At the ML-r²SCAN level, Ag2GaInS4 (I-4) shows an electronic permittivity of 6.43. At the ML-r2SCANh level, Sr7PtSn8O24 (P4mm) shows an electronic permittivity of 3.98. At the ML-r²SCAN level, LaNbRh2Bi2 (Pmn21) shows an electronic permittivity of 19.8. At the ML-HSE level, La2TiPO6 (P2/m) shows an electronic permittivity of 4.43. According to ML-HSE, K2Ni3F8 (C2/m) has an electronic permittivity of 2.04. According to ML-HSE, K2SrSi2O6 (C2/m) has an electronic permittivity of 2.48. At the ML-HSE level, Na3AsOS3 (Cmc21) shows an electronic permittivity of 3.46. At the ML-r2SCAN and r2SCAN+rVV10 level, LiGeSbSe3 (P21/m) shows an electronic permittivity of 14.3. At the ML-HSE level, huntite (CaMg3(CO3)4) shows an electronic permittivity of 2.58. At the ML-r²SCAN level, Zn2Ge3O8 (Pmn21) shows an electronic permittivity by r2SCAN of 3.86. At the ML-r²SCAN level, KInAl2Se4 (I422) shows an electronic permittivity by r2SCAN of 6.03. According to ML-r2SCAN+U and HSE06, HgZr(BO3)2 (R-3) has an electronic permittivity of 3.76. According to ML-r²SCAN, Zr(PO4)F (C2/c) has an electronic permittivity of 3.00. According to ML-HSE, ErInO3 (P63cm) has an electronic permittivity of 3.87. According to ML-r2SCAN and PBEsol+U, Np4At3BrO4 (R-3m) has an electronic permittivity of 6.34. According to ML-HSE, RbSc3O5 (R32) has an electronic permittivity of 3.56.